ML-rev-vdW-DF2 predicts that orthorhombic InAlSe2O in Immm has an estimated band gap of 0.59 eV.